# Neural-network predictions for known or invented materials (not calculations)

formula & space group & system & theory & VBM depth below vacuum [eV] \\
\hline
tetragonal KPN₂ & I4̄2d & (110) facet & ML-r²SCAN+rVV10 & 4.3 \\
Y5Ge4Se14 & P1 & (001) surface & ML-r²SCAN+rVV10 & 5.8 \\
rhombohedral CdMgSe₂ & R3m & (112̄0) facet & ML-r²SCAN+rVV10 & 6.2 \\
rhombohedral CsICl₂ & R3̄m & (0001) facet & ML-r²SCAN+rVV10 & 5.8 \\
hexagonal SrCa₂Lu₆O₁₂ & P6̄ & (123̄1) facet & ML-r²SCAN & 4.9 \\
monoclinic Ba₂TiOF₆ & Cc & (111̄) facet & ML-r²SCAN & 7.2 \\
SrBe2As2 & Pnma & (210) surface & ML-r²SCAN & 4.1 \\
triclinic Li₆HgBr₃Cl₅ & P1̄ & (101̄) facet & ML-r²SCAN+rVV10 & 7.0 \\